PuZr2CoHg2Br3Cl9 (space group #10) was studied in ML-r2SCAN+rVV10, where its formation energy equals -1.65 eV per atom.